Rough figures, taken from calculations and perturbed at random

## BN (space group F4̄3m, cubic), vacancy-assisted diffusion of substitutional Zn on B sites, zinc-blende, 4- charge state
approximate DFT (r2SCAN) results
remark: The guest and the vacancy have formal charges of one sign, so they may repel, and be kept together only by the definition
migration barrier in all three dimensions: 3.34 eV

## GaAs, pair made of substitutional S on the As site and substitutional Mg on the Ga site (SAs–MgGa)
approximate hybrid DFT (HSE06) results
pairing energy for Mg_Ga⁻ + S_As⁺ → (Mg_Ga-S_As)⁰ (energy cost of separating the pair): 0.58 eV

## monoclinic HfO2 (space group P21/c), Al on Hf's site next to Si on Hf's site
approximate hybrid DFT (HSE06) results
pairing energy for Al_Hf⁰ + Si_Hf⁰ → (Al_Hf-Si_Hf)⁰ (energy cost of separating the pair): 1.01 eV

## ZnSe, pair made of H at an interstitial site and a missing Se atom (Hᵢ–V_Se)
approximate hybrid DFT (HSE06) results
remark: at or just beyond a band edge in HSE06
(3+/+) transition level below the conduction band: 2.1 eV